crystal, space group, system, method, remark, result
Nb2Si3Sb, P4mm, (113) surface, ML-PBEsol, -, work function 4.42 eV
Cd4Bi2TeAs2S10O, P-1, -, ML-HSE06, -, electronic permittivity 6.79
Ni5Ga3–Si (111) interface, -, -, ML-r2SCAN with HSE06 band edges, this method failed a lab check, electron barrier 0.55 eV
Hf3ScC4, "P2/m, No. 10", -, ML-r2SCAN, -, formation energy -0.90 eV per atom
Ca3C16Br2, R-3m, (01-15) surface, ML-r2SCAN+rVV10, -, work function 3.45 eV
a-SiO2/a-HfO2 interface with Ti–Zr oxide interlayer (cation ratio 75:25), -, -, ML-r2SCAN, a learned potential made the glass; this method failed a lab check; the HfO2 is largely crystalline, threshold shift -0.066 V
glassy Si0.81B0.1P0.09O1.039N0.637, -, -, ML-r2SCAN, a learned potential made the glass, static dielectric constant 5.27
Sc3OF5, Pmn21, -, ML-r2SCAN+U, -, hole mass 3.9 m_e
In, I4/mmm, dilute S solute, ML-r2SCAN, -, heat of solution from its element 0.11 eV
"cubic SrF2 (111)/MAX-phase V2GaC (0001), coincidence cell 2", -, -, ML-r2SCAN+rVV10, this method failed a lab check, work of separation 1.14 J/m²
SnCo2FeZrSbO12, "C2/c, No. 15", -, ML-r2SCAN, without LO-TO splitting, highest zone-center phonon frequency 742 cm⁻¹
ScZnKS3, "Cmcm, No. 63", -, ML-r2SCAN, -, formation energy -1.66 eV per atom